Estimated by a model fitted to DFT

Within surrogate r2SCAN+rVV10, Pd(100)/CaHCl(001) (remark: this method failed a lab check: work of separation) is found to have a W_sep of 0.68 J/m2.
Within surrogate r2SCAN+rVV10, Im-3m Ta(110) on Pnma MoGe2(001) is found to have a W_sep of 4.29 J/m2.
I4/mcm CuAl2(110) on P63/mmc Hf(0001) was studied in surrogate r2SCAN+rVV10, where its W_sep equals 3.53 J/m2.
Pm-3n Nb3Te(111) on P63/mmc GaS(0001) was studied in surrogate r2SCAN+rVV10 (remark: this method failed a lab check: work of separation), where its W_sep equals 1.01 J/m2.
YAg(100)/Cr₅B₃(101) was studied in surrogate r2SCAN+rVV10, where its W_sep equals 3.88 J/m2.
Fm-3m Ag(111) on P6/mmm SrAg5(11-21) was studied in surrogate r2SCAN+rVV10, where its W_sep equals 1.91 J/m2.
Within surrogate r2SCAN+rVV10, CoSn(10-10)/MgTiO₃(0001) (remark: this method failed a lab check: work of separation) is found to have a W_sep of 1.13 J/m2.
Ti(10-11)/Ag₂SeO₄(001) was studied in surrogate r2SCAN+rVV10 (remark: this method failed a lab check: work of separation), where its W_sep equals 6.93 J/m2.